amorphous HfScBOx (Hf:Sc:B = 48:43:9) by ML-r2SCAN+rVV10 (remark: a learned potential made the glass) → formation energy -3.7 eV/atom
LaSbO4 in P21/c, Br on O's site by ML-r2SCAN with HSE06 band edges (remark: further charges may be stable) → transition level above valence band (+1/0) 3.8 eV